Surrogate-model predictions:

* CsSrAsO3 in P213, temperature: 300: ML-r²SCAN isotope-pure κph at T = 300 K, averaged over directions (BTE, r2SCAN) 0.68 W/(m K)
* orthorhombic Sn3MnMg3NO11 in Pbam, O_{i}, under the most favorable growth conditions for the defect: ML-r²SCAN with HSE06 band edges (remark: further charges may be stable) energy of defect formation with the Fermi level at the gap centre 2.95 eV
* SrO(100) [Fm-3m]/Sb2Te3(0001) [R-3m] interface: ML-r²SCAN+rVV10 with HSE06 band edges valence-band edge of SrO above that of Sb2Te3 -0.62 eV
* a-ZrO2 covered by Hf3Ca, with 2 O/nm² at the interface: ML-r²SCAN (remark: a learned potential made the glass) work of adhesion Wad for rigid separation 4.02 J/m2
* SrVO3/AlGaAs2(001) interface: ML-r²SCAN with HSE06 band edges (remark: this method failed a lab check) Ec − EF at the interface 1.30 eV
* Pd3P on GaP(001): ML-r²SCAN with HSE06 band edges (remark: this method failed a lab check) Ec − EF at the interface 1.29 eV
* Sc6CrSb2 in P-62m, (11-20) surface: ML-RPBE energy of carbon adsorption with the revised Perdew–Burke–Ernzerhof (RPBE) functional 1.13 eV
* Ga13Se8Si39Te40 glass: ML-r²SCAN+D3 (remark: a learned potential made the glass) ΔE_form -0.07 eV atom⁻¹